Surrogate-model predictions

- Ni (001)/WC-terminated W2C (110) (ζ-Fe2N structure): ML-r2SCAN+rVV10 (remark: this method has passed no lab check, and failed one on pairs that react) work of separation 4.37 J/m²